Machine-learning estimates, not calculations

Calculations on the tetragonal RuO2(101)/cubic TiRe(100) interface with estimated r²SCAN+rVV10 yield a work of separation of 4.41 J/m².
With estimated r²SCAN+rVV10, we obtain for the cubic Si(100)/tetragonal Cu2CdSiTe4(001) interface a work of separation of 1.1 J/m².
Calculations on the cubic ZrB12(111)/hexagonal Ti2GaC(0001) interface with estimated r²SCAN+rVV10 yield a work of separation of 8.3 J/m².
Calculations on the monoclinic Co2Al9(101)/cubic TmIn3(111) interface with estimated r²SCAN+rVV10 yield a work of separation of 2.26 J/m².
Calculations on the rhombohedral Y2C(0001)/orthorhombic PtGe(001) interface with estimated r²SCAN+rVV10 yield a work of separation of 2.93 J/m².
With estimated r²SCAN+rVV10, we obtain for the Zn(0001)/Ti-terminated Mn5Si3-type Ti5Si3(0001) interface (remark: this method has passed no lab check, and failed one on pairs that react) a work of separation of 3.01 J/m².
With estimated r²SCAN+rVV10, we obtain for the tetragonal HfH2(112)/hexagonal Hf(10-10) interface a work of separation of 3.89 J/m².
Calculations on P-6m2 WC(10-10) on Fd-3m ZnCr2O4(110) with estimated r²SCAN+rVV10 (remark: this method failed a lab check: work of separation) yield a work of separation of 1.46 J/m².
Calculations on P4/mmm CoPt(100) on Fm-3m HfB12(110) with estimated r²SCAN+rVV10 yield a work of separation of 4.88 J/m².
Calculations on the tetragonal TiSb2(101)/hexagonal Ta2AlC(0001) interface with estimated r²SCAN+rVV10 yield a work of separation of 3.54 J/m².
Calculations on the tetragonal AgAlTe2(101)/rhombohedral Bi2Te3(0001) interface with estimated r²SCAN+rVV10 yield a work of separation of 0.2 J/m².
With estimated r²SCAN+rVV10, we obtain for Fd-3m PrPt2(111) on Pm-3m TiIr3(111) a work of separation of 4.04 J/m².
With estimated r²SCAN+rVV10, we obtain for the cubic ThN(111)/trigonal Ti2O(0001) interface a work of separation of 4.67 J/m².
Calculations on the cubic ScPt(111)/rhombohedral Sr2NI(0001) interface with estimated r²SCAN+rVV10 (remark: this method failed a lab check: work of separation) yield a work of separation of 0.54 J/m².
Calculations on P63/mmc NiSb(10-11) on R-3m Sb2Te3(0001) with estimated r²SCAN+rVV10 (remark: this method failed a lab check: work of separation) yield a work of separation of 1.04 J/m².
Calculations on the hexagonal K3As(0001)/cubic CeO2(111) interface with estimated r²SCAN+rVV10 yield a work of separation of 0.65 J/m².
With estimated r²SCAN+rVV10, we obtain for the cubic LaCd(111)/trigonal CaMg2N2(0001) interface (remark: this method failed a lab check: work of separation) a work of separation of 1.25 J/m².
With estimated r²SCAN+rVV10, we obtain for the trigonal BaZnO2(10-12)/cubic CdSe(100) interface a work of separation of 1.62 J/m².
Calculations on the tetragonal PaAs2(001)/orthorhombic Cs2S3(010) interface with estimated r²SCAN+rVV10 (remark: this method failed a lab check: work of separation) yield a work of separation of 0.43 J/m².
With estimated r²SCAN+rVV10, we obtain for the La(111)/rock salt-type NbN(110) interface (remark: this method has passed no lab check, and failed one on pairs that react) a work of separation of 3.31 J/m².
Calculations on the cubic HoRh(111)/cubic Al(100) interface with estimated r²SCAN+rVV10 yield a work of separation of 3.49 J/m².
With estimated r²SCAN+rVV10, we obtain for the Ce(111)/BaO-terminated cubic perovskite-type BaTiO3(001) interface (remark: this method failed a lab check: a work of adhesion's change between two substrates) a work of separation of 1.1 J/m².
Calculations on Fd-3m Bi2Ir2O7(110) on P2/c ScNbO4(110) with estimated r²SCAN+rVV10 (remark: this method failed a lab check: work of separation) yield a work of separation of 2.5 J/m².
With estimated r²SCAN+rVV10, we obtain for the monoclinic Sr2Ru3O10(10-1)/tetragonal PbTiO3(100) interface (remark: this method failed a lab check: work of separation) a work of separation of 1.85 J/m².
With estimated r²SCAN+rVV10, we obtain for the monoclinic Hf2Te(001)/hexagonal LaGa2(0001) interface a work of separation of 1.5 J/m².
Calculations on the V(110)/δ-MoN-type MoN(0001) interface with estimated r²SCAN+rVV10 (remark: this method has passed no lab check, and failed one on pairs that react) yield a work of separation of 6.24 J/m².
With estimated r²SCAN+rVV10, we obtain for the RuAl(110)/Pd-terminated delafossite-type PdCoO2(0001) interface (remark: this method has passed no lab check, and failed one on pairs that react) a work of separation of 4.95 J/m².
Calculations on the cubic Mo(111)/hexagonal Hf5Ge3(10-11) interface with estimated r²SCAN+rVV10 yield a work of separation of 4.1 J/m².
With estimated r²SCAN+rVV10, we obtain for the tetragonal Zr2Ni(110)/cubic HoHg(110) interface a work of separation of 2.8 J/m².
Calculations on the cubic Ti3AlN(110)/tetragonal Ga2AsP(112) [zincblende (110)] interface with estimated r²SCAN+rVV10 (remark: this method failed a lab check: work of separation) yield a work of separation of 2.95 J/m².
Calculations on the cubic HoHg(100)/hexagonal Be(0001) interface with estimated r²SCAN+rVV10 yield a work of separation of 2.72 J/m².
Calculations on P-6m2 ZrTe(10-11) on Im-3m Fe(110) with estimated r²SCAN+rVV10 yield a work of separation of 2.95 J/m².